These calculated values have been blurred a little, so none is exact

crystal, case, method, pair binding energy (positive means attraction) for Fermi level at the valence band maximum [eV]
4H-SiC, defect pair of a Mg-on-Si substitution and a H interstitial, approximate HSE06, 1.28